Surrogate-model predictions

Within ML-predicted HSE, Hf-site Sc complexed with Hf-site Na (Sc(Hf)–Na(Hf)) in polar orthorhombic HfO₂ (Pca2₁) (remark: shallow levels aren't counted) is found to have a transition level above valence band (0/-1) of 1.01 eV.

Si-site Nb complexed with Si-site Ge (Nb(Si)–Ge(Si)) in 4H-SiC was studied in estimated HSE (remark: shallow levels aren't counted), where its transition level above valence band (+1/0) equals 1.81 eV.